Surrogate-model predictions

estimated r2SCAN gives Ta migration by the interstitial mechanism in WS2 [P63/mmc] (bulk 2H, charge 0) a kinetic barrier to long-range diffusion of 1.66 eV.

ML-estimated HSE06 gives Cl on the S site next to F at a S site in bulk 2H-MoS2 a binding energy (positive if they attract) (Cl_S(+1) + F_S(0) → Cl_S–F_S(+1)) of 0.22 eV.

ML-estimated HSE06 predicts that substitutional boron on the germanium sublattice paired with scandium replacing a germanium atom in α-quartz GeO2 [P3121] has a binding energy of the complex formed via B_Ge(0) + Sc_Ge(+1) → B_Ge–Sc_Ge(+1) of 1.58 eV.

surrogate r2SCAN gives vacancy-mediated Y diffusion in MgO [Fm-3m] (rock-salt, on Mg's site, paired with a vacancy of Mg, charge -1) a kinetic barrier to long-range diffusion of 2.79 eV.

estimated HSE06 predicts that a single Br atom replacing O adjacent to one Cu atom in an interstitial position in monoclinic HfO2 has a binding energy (positive if they attract) (Fermi level at the host's own trapped hole's level) of -1.54 eV.

estimated HSE06 predicts that Ni_int [+1] in ZrO2 (tetragonal) has a migration energy of 1.86 eV.

ML-estimated HSE06 predicts that the Li_Ga-Li_i pair in In0.5Ga0.5As, with In and Ga in alternate (001) planes (the real alloy is mostly random) has a charge-neutral pair binding energy of 1.32 eV.

ML-estimated HSE06 gives B on Be's site next to interstitial C in wurtzite BeO (remark: shallow levels aren't counted) a position of the 0/-1 level above the VBM of 5.3 eV.

ML-HSE06 predicts that substitutional Sr on the Si sublattice beside Na in place of one Si atom in β-Si3N4 (remark: shallow levels aren't counted) has a transition level above valence band (-3/-4) of 3.4 eV.

surrogate HSE06 predicts that Hf on Ga's site next to Ta on Ga's site in β-Ga2O3 has a binding energy (positive if they attract) (between neutral defects) of 0.17 eV.

ML-HSE06 predicts that the nearest-neighbour pair of the N_O substitutional defect and a single Sc atom replacing Hf in HfSiO4 [I41/amd] has a fixed-charge binding energy for N_O(+5) + Sc_Hf(-1) → N_O–Sc_Hf(+4) of 2.3 eV.

estimated HSE06 predicts that an interstitial Li atom with the Te monovacancy as its nearest neighbour in zinc-blende CdTe has an energy released by the reaction v_Te(+2) + Li_i(+1) → v_Te–Li_i(+3) of -0.59 eV.

surrogate HSE06 gives C at an O site paired with a Se atom occupying an O site in α-Al2O3 [R-3c] a pair binding energy at total charge +2 of 1.85 eV.

ML-estimated HSE06 gives the Nb_Al-V_Al pair [-1] in AlAs [F-43m] (zinc-blende) an activation energy for migration of 2.09 eV.

surrogate HSE06 predicts that a Re_Ga substitution paired with Zn at a Ga site in 3C-GaP has a binding energy (attraction positive) for Re_Ga(+2) + Zn_Ga(-1) → Re_Ga–Zn_Ga(+1) of 0.68 eV.

estimated r2SCAN predicts that the Cr_Rh-V_Rh pair in Rh [Fm-3m] (fcc) has a kinetic barrier to long-range diffusion of 1.7 eV.

estimated HSE06 predicts that Mg at a B site next to Mn replacing a B atom in bulk hexagonal BN (remark: shallow levels aren't counted) has a ε(+1/0) above the valence band maximum of 1.58 eV.

surrogate HSE06 predicts that a single Al atom replacing Si in the first coordination shell of a single Sc atom replacing Si in low quartz (SiO2) (remark: shallow levels aren't counted) has a transition level above valence band (+1/0) of 0.51 eV.

surrogate HSE06 gives the Cl_C-N_Si complex in 4H-SiC (remark: shallow levels aren't counted) a ε(+3/+2) referenced to the valence band edge of 0.07 eV.

ML-HSE06 predicts that the Li interstitial with one P atom in place of a host Ge atom as its nearest neighbour in zinc-blende SiGe (an ordered alloy) has a binding energy associated with P_Ge(+1) + Li_i(+1) + 2 e⁻ → P_Ge–Li_i(0) of 0.18 eV.

ML-predicted HSE06 gives vacancy-mediated Ba_Sn (V_Sn partner), q = -6 in SnO2 [P42/mnm] (rutile) a diffusion barrier of 2.89 eV.

ML-predicted HSE06 gives a complex of S substituting for C and a Cu interstitial in C [Fd-3m] (remark: shallow levels aren't counted) an energy of the +2/+1 transition below the conduction band bottom of 4.56 eV.

surrogate HSE06 gives the Cl-on-O substitution in the first coordination shell of Be substituting for Zr in zircon, ZrSiO4 a binding energy (attraction positive) for Be_Zr(0) + Cl_O(+1) → Be_Zr–Cl_O(+1) of 1.95 eV.

ML-estimated HSE06 predicts that an extra Mn atom between lattice sites and Re occupying one Al site on neighbouring sites in 2H-AlN has a binding energy (positive if they attract) (Fermi level at mid-gap) of 0.78 eV.